{"compound": "NiPRu", "space_group": "I4/mmm", "method": "ML-r²SCAN", "remark": "probably metallic, and in good metals electrons carry most of the heat", "minimum lattice thermal conductivity [W/m·K]": 1.41}
{"compound": "AlF3", "space_group": "Pnma", "method": "ML-r²SCAN shifted to the HSE06 gap", "n(589 nm)": 1.36}
{"compound": "C11H19N4O4Ge", "space_group": "P-1", "method": "ML-r²SCAN", "r2SCAN band gap before spin-orbit correction [eV]": 3.67}
{"compound": "BiRh2SbZr2", "space_group": "Pm", "method": "ML-r²SCAN with spin–orbit coupling", "spin-splitting energy ΔE (VB) [meV]": 0.00}
{"compound": "Ga4Sc2Zr", "space_group": "Immm", "method": "ML-r²SCAN", "L* value": 73.6}
{"compound": "C2Hf3O", "space_group": "P6_3/mmc", "system": "neutral missing C atom (V_C), carbon-rich environment", "method": "ML-r²SCAN", "change in net magnetic moment [μB]": 0.00}
{"compound": "Au2In3Mg3Ni", "space_group": "P-62m", "method": "ML-r²SCAN", "DOS(EF) (with SOC) [per eV per atom]": 0.329}
{"compound": "Sb5Sn3Zr4", "space_group": "P-4m2", "method": "ML-r²SCAN", "B [GPa]": 93}
{"compound": "La9Ni18P7Rh4Sb3", "space_group": "Pm", "method": "ML-r²SCAN", "reflectance (λ = 550 nm) [%]": 48.5}
{"compound": "Ni2TiZr", "space_group": "P4/mmm", "method": "ML-r²SCAN", "Im ε_inter at ħω = 5 eV": 10.7}
{"compound": "BiK4La3O8", "space_group": "R-3m", "system": "calculated at 300 K", "method": "ML-r²SCAN", "Γ_4ph as a percentage of Γ_total for heat-carrying phonons": 12.7}
{"compound": "H24N2NiO6Sn10", "space_group": "C2", "method": "ML-r²SCAN+rVV10", "energy distance to the next-lowest conduction band with the same spin orientation [eV]": 0.17}